Estimates, from a fitted model

# ML-estimated resistivity [μΩ cm]; ML-estimated volume per atom [Å³]; ML-estimated bulk modulus B [GPa]; ML-estimated melting point [K]; ML-estimated highest zone-center phonon frequency [cm^-1]
RuAu 18.6, 15.17, 218, 1625, 186
NdTaVO 140, 16.72, 133, 1919, 477
Pt₀.₀₁Li₀.₉₉C₁₂ 13.2, 8.49, 130, 1913, 1621
AgV₂S₄ 618, 17.79, 91, 1359, 411
Mo₂AlC 44.8, 12.98, 209, 2185, 618
HoCdAu 43.2, 22.0, 88, 1484, 168
Co₀.₉₉Ni₀.₀₁B₂ 39.2, 7.48, 255, 1749, 897
NiTa 36.7, 14.27, 210, 1843, 260
Ti₂Pt (Fd3̄m, #227) 104, 16.03, 191, 1947, 312
LuCo₂Ge₂ 30.8, 15.48, 137, 1688, 319
Yb₆Ni₁₆Ge₇ 77, 14.28, 137, 1508, 281
Fe3Ru 23.2, 12.41, 180, 1682, 268
Mo0.25W0.75C1.007 20.1, 10.35, 390, 3196, 700
HoGa₂Cu₉ 19.8, 13.46, 122, 1214, 271
EuRhMo₃ 70, 17.72, 154, 1768, 265
V2As 139, 14.05, 161, 1947, 340
Mn3In 217, 15.86, 70, 1328, 231
Ti2SiC 25.9, 12.76, 179, 2329, 649
Mn₂FePd₈C₈ 130, 12.12, 145, 1204, 1044
Al₂Pd 8.3, 16.73, 123, 1518, 305
BaPd₂Sb₂ 30.7, 24.1, 66, 1497, 161
NiBiPd 48.4, 17.10, 111, 1060, 209
CuPt₂ 11.6, 14.05, 232, 1567, 220
Hf₂HSe 45.4, 15.60, 134, 1950, 901